# Output of a DFT surrogate for possibly hypothetical materials (not first-principles results)

Compound & Method & Remark & Rigid work of separation [J m-2] \\
\hline
InSi$_3$ gate on a-ZrO$_2$ & ML-r²SCAN & a learned potential made the glass & 1.44 \\
crystalline Nb$_3$ZrN$_4$ gate on a-ZrO$_2$ & ML-r²SCAN & a learned potential made the glass & 2.32 \\
crystalline VRuC2 on amorphous HfSiO4 with 2 O/nm² between them & ML-r²SCAN & a learned potential made the glass & 1.48 \\
LuZr on amorphous Al2O3 & ML-r²SCAN & a learned potential made the glass & 3.88 \\
crystalline FeAl gate on a-HfSiO$_4$ & ML-r²SCAN & a learned potential made the glass & 1.41 \\
crystalline TaWN2 on amorphous Al2O3 & ML-r²SCAN & a learned potential made the glass & 1.18 \\
crystalline Rh$_3$Ti gate on a-ZrO$_2$, with 4.5 O/nm² at the interface & ML-r²SCAN & a learned potential made the glass & 3.81 \\
crystalline HfTiC$_2$ gate on a-HfO$_2$ & ML-r²SCAN & a learned potential made the glass & 1.90 \\
crystalline Mo3YN4 on amorphous HfO2 with 2 O/nm² between them & ML-r²SCAN & a learned potential made the glass & 3.45 \\
crystalline MoTiC$_2$ gate on a-ZrO$_2$ & ML-r²SCAN & a learned potential made the glass & 1.48 \\
Ru$_3$W gate on a-HfO$_2$ & ML-r²SCAN & a learned potential made the glass & 2.15 \\
crystalline Nb3ScC4 on amorphous Al2O3 & ML-r²SCAN & a learned potential made the glass & 1.58 \\
LaNi gate on a-HfO$_2$ & ML-r²SCAN & a learned potential made the glass & 2.89 \\
AgIn gate on a-ZrO$_2$ & ML-r²SCAN & a learned potential made the glass & 0.44 \\
Zr$_3$Mg gate on a-Al$_2$O$_3$, with 4.5 O/nm² at the interface & ML-r²SCAN & a learned potential made the glass & 2.70 \\
PtTi on amorphous SiO2 & ML-r²SCAN & a learned potential made the glass & 1.97 \\